Predictions of a model fitted to DFT (not simulated directly).

ML-r2SCAN+rVV10 run on a-P0.54Te0.46 (remark: a learned potential made the glass) finished: ρ = 4.49 g/cm³
ML-r2SCAN+rVV10 run on amorphous aluminum yttrium silicon oxynitride (Y/(Al+Y+Si) = 0.32, Si/(Al+Y+Si) = 0.1, N/(N+O) = 0.24) (remark: a learned potential made the glass) finished: ρ = 3.84 g/cm³
ML-r2SCAN+rVV10 run on amorphous Sb4S87Te9 (remark: a learned potential made the glass) finished: ρ = 2.61 g/cm³
ML-r2SCAN+rVV10 run on a-Ga₀.₅₉B₀.₃Ti₀.₁₁O₁.₅₅₅ (remark: a learned potential made the glass) finished: ρ = 4.11 g/cm³
ML-r2SCAN+rVV10 run on amorphous Nb54La36Si10 oxide (remark: a learned potential made the glass) finished: ρ = 5.09 g/cm³
ML-r2SCAN+rVV10 run on a-As0.35Se0.32Te0.23Ga0.1 (remark: a learned potential made the glass) finished: ρ = 4.91 g/cm³
ML-r2SCAN run on amorphous Fe52Mg48 (remark: a learned potential made the glass) finished: ρ = 4.18 g/cm³
ML-r2SCAN run on W0.59Ta0.2C0.16Co0.05 metallic glass (remark: a learned potential made the glass) finished: ρ = 16.38 g/cm³
ML-r2SCAN+rVV10 run on a-In0.58Zn0.31Zr0.11O1.4 (remark: a learned potential made the glass) finished: ρ = 6.39 g/cm³
ML-r2SCAN+rVV10 run on amorphous Ga44Zn38Ta18 oxide (remark: a learned potential made the glass) finished: ρ = 6.05 g/cm³
ML-r2SCAN run on Co0.89B0.08Ni0.03 metallic glass (remark: a learned potential made the glass) finished: ρ = 8.71 g/cm³
ML-r2SCAN run on Pb0.31Cu0.28Ni0.25Ir0.16 metallic glass (remark: a learned potential made the glass) finished: ρ = 11.58 g/cm³
ML-r2SCAN+rVV10 run on a-Se0.76Ge0.24 (remark: a learned potential made the glass) finished: ρ = 4.13 g/cm³
ML-r2SCAN+rVV10 run on a-In0.73Al0.19Sn0.08O1.54 (remark: a learned potential made the glass) finished: ρ = 6.29 g/cm³
ML-r2SCAN+rVV10 run on melt-quenched amorphous Al₀.₄₈Si₀.₄B₀.₁₂Ox (remark: a learned potential made the glass) finished: ρ = 2.53 g/cm³
ML-r2SCAN+rVV10 run on a-La0.57Bi0.43Ox (remark: a learned potential made the glass) finished: ρ = 7.05 g/cm³
ML-r2SCAN run on amorphous Co92P8 (remark: a learned potential made the glass) finished: ρ = 8.60 g/cm³
ML-r2SCAN run on a-Fe0.69Te0.22Ti0.09 (remark: a learned potential made the glass) finished: ρ = 7.04 g/cm³
ML-r2SCAN run on amorphous Ti69Al17Au14 (remark: a learned potential made the glass) finished: ρ = 6.36 g/cm³
ML-r2SCAN+rVV10 run on amorphous Zr70Ti28Sr2 oxide (remark: a learned potential made the glass) finished: ρ = 5.09 g/cm³
ML-r2SCAN+rVV10 run on amorphous Sb32Ge21Te22S25 (remark: a learned potential made the glass) finished: ρ = 5.03 g/cm³
ML-r2SCAN run on Fe0.52B0.35Nb0.09Ti0.04 metallic glass (remark: a learned potential made the glass) finished: ρ = 7.02 g/cm³
ML-r2SCAN+rVV10 run on a-B0.59Y0.34Zr0.07O1.54 (remark: a learned potential made the glass) finished: ρ = 3.74 g/cm³
ML-r2SCAN+rVV10 run on amorphous Te59Zn37Ti4 oxide (remark: a learned potential made the glass) finished: ρ = 5.46 g/cm³